# Predictions of a model fitted to DFT for known or invented materials

With ML-r²SCAN+rVV10, we obtain for Sn at infinite dilution in elemental antimony (No. 166) a heat of solution from its element of 0.05 eV.